Approximate values from a learned model for possibly hypothetical materials (not first-principles results):

Calculations on a (10-3) slab of Sr₃HgO₆ [No. 5] with ML-DFT (r2SCAN) yield an ionization energy of 4.30 eV.
With ML-r²SCAN+U, we obtain for a (100) slab of Ta₂Ti₂Cu₃O₁₂ [No. 201] an ionization energy of 6.52 eV.
With ML-r²SCAN+rVV10, we obtain for the (201) surface of Rb2CuV2O7 [P-421m] an ionization energy of 5.49 eV.
With ML-DFT (r2SCAN), we obtain for a (001) slab of Mo₂ZrO₈ [No. 12] an ionization energy of 9.06 eV.
Calculations on a (110) slab of Mg₃SbP [No. 12] with ML-DFT (r2SCAN) yield an ionization energy of 4.40 eV.
Calculations on a (110) slab of ordered NaIn₀.₅Al₀.₅Te₂ [No. 121] with ML-DFT (r2SCAN) yield an ionization energy of 4.21 eV.
With ML-r²SCAN+rVV10, we obtain for the (110) surface of BiSI [C2/m] an ionization energy of 6.24 eV.
With ML-DFT (r2SCAN), we obtain for the (010) surface of Li2Fe2W3O12 [Cm] an ionization energy of 4.41 eV.
With ML-r²SCAN+rVV10, we obtain for a (11-20) slab of BiTeF [No. 160] an ionization energy of 5.17 eV.
With ML-RPBE, we obtain for a (110) slab of InSe [No. 140] an ionization energy of 4.73 eV.
Calculations on a (010) slab of VNi₂₃Mg₁₂O₃₆ [No. 8] with ML-r²SCAN+U yield an ionization energy of 3.15 eV.
Calculations on a (11-20) slab of Al₂Mg₂Ge₆C₇O₃ [No. 164] with ML-r²SCAN+rVV10 yield an ionization energy of 4.82 eV.
Calculations on a (100) slab of EuBaI₂F₂ [No. 99] with ML-r²SCAN+rVV10 yield an ionization energy of 2.79 eV.
With ML-DFT (r2SCAN), we obtain for the (010) surface of NiMoO4 [P2/c] an ionization energy of 6.64 eV.
With ML-r²SCAN+rVV10, we obtain for the (103) surface of KNa2SbSe4 [I-42m] an ionization energy of 4.93 eV.
With ML-r²SCAN+rVV10, we obtain for a (011) slab of TaNaRb₂Se₄ [No. 70] an ionization energy of 4.61 eV.